Estimates, from a fitted model

# ML-estimated fundamental gap [eV]; ML-estimated room-temperature thermal conductivity [W/(cm K)]; ML-estimated maximum zone-centre phonon frequency [cm⁻¹]
Br4 Cu1 K2, 1.70 0.010 250
KBi3O5, 2.77 0.015 640
As2 K2 S11 V2, 1.61 0.013 510
Al2 S7 Ta1 Yb1, 1.73 0.012 510
Be2Sn0.22Si0.78GeP4, 1.78 0.23 620
Ta0.5Hf0.5N0.07O1.93, 2.50 0.027 850
Ge1 Na1 O7 Y3, 5.42 0.022 790
Al1 As2 Li3, 1.87 0.057 420
Br1 Cd1 Ge1, 1.72 0.022 250
Br9 Cs3 P2, 2.71 0.0040 330
B4 O9 Rb2 Ti1, 3.71 0.021 1400
YFe0.92Mn0.08O3 (P63/mmc), 1.85 0.059 670
Gd2AlIn3Sb6, 0.28 0.031 240
WS1.5Se0.5, 1.95 0.51 440
Na1 O6 Sb1 Ti2, 3.17 0.018 850
As0.58Ga1.273Bi0.067S3.08, 2.40 0.015 440
GdSc3Rh2O9, 2.17 0.031 690
Sr0.04Pb0.96Se (Fm-3m), 0.29 0.015 46
GaCu0.5S3, 2.01 0.038 430
RbCdCS3F, 3.78 0.009 1100
Tl0.06Ag0.94O, 0.94 0.023 540
Bi3 Ga2 I1 S7, 1.62 0.0066 370
Ca2Ni0.4Zn0.6TeO6, 3.94 0.020 770
Pb0.75Sr0.25Te, 0.74 0.011 87